Surrogate-model predictions

tetragonal MoSi<sub>2</sub>(110) on a cubic InSb(111)A substrate by ML-r2SCAN+rVV10 (remark: this method failed a lab check: work of separation) -> separation work 1.56 J m-2
Pm-3m Ni3Si(100) on R-3m Ge4As2Te7(0001) by ML-r2SCAN+rVV10 (remark: this method failed a lab check: work of separation) -> separation work 2.23 J m-2
La(111) on TiSi(210) (FeB structure) by ML-r2SCAN+rVV10 (remark: this method has passed no lab check, and failed one on pairs that react) -> ideal work of separation (W<sub>sep</sub>) 2.33 J m-2
Fd-3m HfW2(111) on Fm-3m Co2FeAl(111) by ML-r2SCAN+rVV10 -> separation work 4.85 J m-2
I-42m V3S(110) on P63/mmc Sr(0001) by ML-r2SCAN+rVV10 -> separation work 1.64 J m-2
tetragonal Ti<sub>4</sub>O<sub>5</sub>(001) on a bcc Mo(100) substrate by ML-r2SCAN+rVV10 -> separation work 3.42 J m-2
trigonal La<sub>2</sub>O<sub>2</sub>S(01-11) on a monoclinic ZnAs<sub>2</sub>(100) substrate by ML-r2SCAN+rVV10 -> separation work 0.52 J m-2
monoclinic YTaO<sub>4</sub>(010) on an orthorhombic Cs<sub>2</sub>S<sub>3</sub>(110) substrate by ML-r2SCAN+rVV10 -> separation work 0.45 J m-2
cubic Li<sub>2</sub>Se(110) on a cubic TiCoSb(110) substrate by ML-r2SCAN+rVV10 -> separation work 1.45 J m-2
orthorhombic FeAl<sub>3</sub>Si<sub>2</sub>(001) on a CsCl-type NdZn(100) substrate by ML-r2SCAN+rVV10 -> separation work 3.04 J m-2
rhombohedral Pt<sub>3</sub>Te<sub>4</sub>(0001) on a fcc Pt(110) substrate by ML-r2SCAN+rVV10 -> separation work 2.21 J m-2
Tl(0001) on TiSi-terminated Ti<sub>5</sub>Si<sub>3</sub>(0001) (Mn5Si3 structure) by ML-r2SCAN+rVV10 (remark: this method has passed no lab check, and failed one on pairs that react) -> ideal work of separation (W<sub>sep</sub>) 1.42 J m-2
fluorite CaF<sub>2</sub>(110) on a cubic K<sub>2</sub>Se(111) substrate by ML-r2SCAN+rVV10 -> separation work 0.37 J m-2
hexagonal SrAg<sub>5</sub>(0001) on a monoclinic ZnWO<sub>4</sub>(110) substrate by ML-r2SCAN+rVV10 (remark: this method failed a lab check: work of separation) -> separation work 1.51 J m-2
hexagonal TaS<sub>2</sub>(0001) on a cubic HfC(100) substrate by ML-r2SCAN+rVV10 -> separation work 1.01 J m-2
fcc Pd(111) on a rhombohedral Sr<sub>2</sub>NI(10-14) substrate by ML-r2SCAN+rVV10 (remark: this method failed a lab check: work of separation) -> separation work 1.49 J m-2
P63/mmc WB2(0001) on P-3m1 SrMg2Sb2(0001) by ML-r2SCAN+rVV10 (remark: this method failed a lab check: work of separation) -> separation work 2.16 J m-2
P4/mmm NbRu(101) on R-3m SrNiF6(11-20) by ML-r2SCAN+rVV10 (remark: this method failed a lab check: work of separation) -> separation work 4.75 J m-2
B<sub>27</sub>-TiB(001) on a trigonal SrMg<sub>2</sub>N<sub>2</sub>(0001) substrate by ML-r2SCAN+rVV10 (remark: this method failed a lab check: work of separation) -> separation work 2.28 J m-2
fcc Au(111) on a hexagonal TiSe(10-10) substrate by ML-r2SCAN+rVV10 -> separation work 1.18 J m-2
tetragonal Nb<sub>5</sub>Ge<sub>3</sub>(110) on a β-Ta<sub>2</sub>N(10-10) substrate by ML-r2SCAN+rVV10 -> separation work 4.4 J m-2
orthorhombic YGe(010) on a cubic CeO<sub>2</sub>(111) substrate by ML-r2SCAN+rVV10 (remark: this method failed a lab check: work of separation) -> separation work 2.07 J m-2
Fd-3m SrPd2(110) on Fm-3m Co2MnSi(110) by ML-r2SCAN+rVV10 -> separation work 2.98 J m-2
Pm-3n Nb3Te(111) on R-3m Ge4As2Te7(0001) by ML-r2SCAN+rVV10 (remark: this method failed a lab check: work of separation) -> separation work 2.74 J m-2
Rh(111) on YPO<sub>4</sub>(100) (zircon structure) by ML-r2SCAN+rVV10 (remark: this method failed a lab check: a work of adhesion's change between two substrates) -> ideal work of separation (W<sub>sep</sub>) 0.9 J m-2
orthorhombic BaPd(010) on an orthorhombic MoP<sub>2</sub>(010) substrate by ML-r2SCAN+rVV10 -> separation work 1.43 J m-2
AlB2-type YbSi<sub>2</sub>(11-20) on a hexagonal TaSi<sub>2</sub>(0001) substrate by ML-r2SCAN+rVV10 -> separation work 2.44 J m-2
P63/m Si3N4(10-10) on Immm Li2PdO2(001) by ML-r2SCAN+rVV10 -> separation work 2.69 J m-2
Fm-3m Ir(110) on Fm-3m ZrN(100) by ML-r2SCAN+rVV10 -> separation work 3.66 J m-2
delafossite PtCoO<sub>2</sub>(0001) on a rhombohedral CaMgC<sub>2</sub>O<sub>6</sub>(10-11) substrate by ML-r2SCAN+rVV10 (remark: this method failed a lab check: work of separation) -> separation work 1.19 J m-2
WC-type ZrTe(10-10) on a perovskite YScO<sub>3</sub>(001) substrate by ML-r2SCAN+rVV10 (remark: this method failed a lab check: work of separation) -> separation work 0.51 J m-2
tetragonal TiGa<sub>3</sub>(101) on a tetragonal Mo<sub>5</sub>Si<sub>3</sub>(101) substrate by ML-r2SCAN+rVV10 -> separation work 3.82 J m-2